Surrogate-model predictions

When P63/mmc Os(0001) on Pnma TiSi(110) is calculated with estimated r2SCAN+rVV10, the work of separation is 4.3 J/m². We ran estimated r2SCAN+rVV10 on hexagonal AuSn(10-11) on a t-HfO₂(101) substrate (remark: this method failed a lab check: work of separation) and found that its work of separation is 0.7 J/m². When CsCl-type TbMg(100) on a fluorite-type DyH₂(111) substrate is calculated with estimated r2SCAN+rVV10, the work of separation is 1.5 J/m². We ran estimated r2SCAN+rVV10 on trigonal Te(10-10) on a trigonal Mg₃Nb₆O₁₁(01-12) substrate and found that its work of separation is 1.5 J/m². When Pm-3m SrMg(111) on Cmcm YGe3(001) is calculated with estimated r2SCAN+rVV10, the work of separation is 1.7 J/m². We ran estimated r2SCAN+rVV10 on hexagonal Zr₅Si₃(0001) on a hexagonal Mg(10-10) substrate and found that its work of separation is 2 J/m². We ran estimated r2SCAN+rVV10 on Hf(0001) on InTaO4(−111) (wolframite structure) (remark: this method failed a lab check: a work of adhesion's change between two substrates) and found that its work of separation is 3.3 J/m². When rhombohedral TlBiTe₂(0001) on a tetragonal Bi₂O₂Te(101) substrate is calculated with estimated r2SCAN+rVV10, the work of separation is 0.3 J/m². When face-centered cubic Ag(111) on a rutile-type RuO₂(100) substrate is calculated with estimated r2SCAN+rVV10, the work of separation is 1.3 J/m². When cubic ZrMo₂(100) on a cubic PdCu₃(100) substrate is calculated with estimated r2SCAN+rVV10, the work of separation is 4 J/m². When body-centered cubic Mo(100) on a cubic SrSe(100) substrate is calculated with estimated r2SCAN+rVV10 (remark: this method failed a lab check: work of separation), the work of separation is 1.3 J/m². When cubic Fe(111) on an antifluorite Rh₂P(111) substrate is calculated with estimated r2SCAN+rVV10, the work of separation is 4.3 J/m². When hexagonal YSi₂(10-11) on a tetragonal Zr₂Ni(211) substrate is calculated with estimated r2SCAN+rVV10, the work of separation is 3.2 J/m². We ran estimated r2SCAN+rVV10 on orthorhombic BaAg₂(011) on a tetragonal BaNb₇O₉(001) substrate and found that its work of separation is 1.1 J/m². When La(001) on BaWO4(001) (scheelite structure) is calculated with estimated r2SCAN+rVV10 (remark: this method failed a lab check: a work of adhesion's change between two substrates), the work of separation is 0.9 J/m². When hexagonal MoTe₂(0001) on a hexagonal PrBr₃(10-11) substrate is calculated with estimated r2SCAN+rVV10, the work of separation is 0.2 J/m². We ran estimated r2SCAN+rVV10 on tetragonal Nb₅Te₄(110) on a hexagonal BaAgP(10-12) substrate (remark: this method failed a lab check: work of separation) and found that its work of separation is 0.7 J/m². We ran estimated r2SCAN+rVV10 on I-42d MgGeP2(110) on Fm-3m K2O(110) and found that its work of separation is 0.9 J/m². When an Al₃Sc(111)/rock salt-structured NaF(001) stack is calculated with estimated r2SCAN+rVV10 (remark: this method failed a lab check: a work of adhesion's change between two substrates), the work of separation is 0.4 J/m². We ran estimated r2SCAN+rVV10 on orthorhombic Pt₃Ge₂(100) on an orthorhombic CuTe(001) substrate and found that its work of separation is 1.2 J/m². When Pnma PdGe(101) on Fm-3m Ir(110) is calculated with estimated r2SCAN+rVV10, the work of separation is 4 J/m². We ran estimated r2SCAN+rVV10 on CrB-type NiB(110) on a cubic CuBr(110) substrate (remark: this method failed a lab check: work of separation) and found that its work of separation is 1.5 J/m². We ran estimated r2SCAN+rVV10 on hexagonal Ru(10-10) on a β-CdUO₄(010) substrate (remark: this method failed a lab check: work of separation) and found that its work of separation is 1.7 J/m². We ran estimated r2SCAN+rVV10 on trigonal Ge₂As₂Te₅(0001) on a cubic Rb₂PtCl₆(111) substrate and found that its work of separation is 0.3 J/m².